These calculated values have been blurred a little, so none is exact

approximate HSE06 run on alpha-Al2O3 [R-3c, No. 167], Zr dopant on an Al site complexed with a N dopant on an O site (ZrAl–NO) finished: E_bind (isolated defects minus complex) for N_O^-1 + Zr_Al^+1 → (N_O–Zr_Al)^0 = 1.02 eV
approximate r2SCAN run on HfO2 [Pca21], Cr migration by the interstitial mechanism, polar orthorhombic, charge 0, unpaired electrons: 2 (remark: If the spin changes on the way, to 4 unpaired electrons, the barrier in r2SCAN could be as low as 1.75 eV; If the spin changes on the way, to 4 unpaired electrons, the barrier in HSE06 could be as low as 1.60 eV) finished: migration energy barrier along the [0 0 1] direction = 2.42 eV
approximate HSE06 run on HfZrO4 [Pc], Al on Zr's site next to F on O's site, an ordered alloy finished: E_bind (isolated defects minus complex) for Al_Zr^-1 + F_O^+1 → (Al_Zr–F_O)^0 = 0.89 eV
approximate HSE06 run on diamond cubic Si [Fd-3m], Bi on Si's site next to Pt on Si's site finished: E_bind (isolated defects minus complex) for Bi_Si^+1 + Pt_Si^-1 → (Bi_Si–Pt_Si)^0 = 0.38 eV
approximate HSE06 run on hexagonal La2O3 [P-3m1, No. 164], Si dopant on a La site complexed with a Si dopant on a La site (SiLa–SiLa) (remark: the host may rearrange around Si_La–Si_La(-2)) finished: (0/−2) CTL above the VBM = 4.61 eV
approximate HSE06 run on wurtzite AlN [P63mc], B on Al's site next to Li on Al's site finished: (0/−1) CTL above the VBM = 1.02 eV
approximate HSE06 run on 4H-SiC [P63mc], N on C's site next to S on C's site finished: (+1/0) CTL above the VBM = 2.64 eV
approximate r2SCAN run on MgO [Fm-3m, No. 225], migration of the Ar interstitial, rock-salt, neutral finished: migration barrier in all three dimensions = 0.5 eV
approximate HSE06 run on monoclinic ZrO2 [P2_1/c, No. 14], Si dopant on a Zr site complexed with a N dopant on an O site (SiZr–NO) (remark: N_O–Si_Zr(+5) can rearrange into a lower defect; N_O–Si_Zr(+5) may not be converged) finished: E_bind (isolated defects minus complex) for N_O^+5 + Si_Zr^0 → (N_O–Si_Zr)^+5 = 1.81 eV
approximate HSE06 run on β-Ga2O3 [C2/m], Al on Ga's site next to C on O's site finished: E_bind (isolated defects minus complex) for Al_Ga^0 + C_O^-2 → (Al_Ga–C_O)^-2 = -0.24 eV